Machine-learning estimates, not calculations

According to ML-estimated r2SCAN+rVV10, the Pd<sub>2</sub>Ge (11-21)/NbPd<sub>3</sub> (112) interface has a work of separation of 3.3 J/m².
According to ML-estimated r2SCAN+rVV10, the PaAs (100)/Rh<sub>2</sub>P (110) interface has a work of separation of 2.7 J/m².